Output of a DFT surrogate for real and hypothetical materials (not calculations):

[ML-r2SCAN meta-GGA] Zn5Ag4 (I4/mmm): lowest free-carrier plasma energy = 8.2 eV
[ML-r2SCAN meta-GGA] Sc2CuGa (P21/m): lowest free-carrier plasma energy = 1.7 eV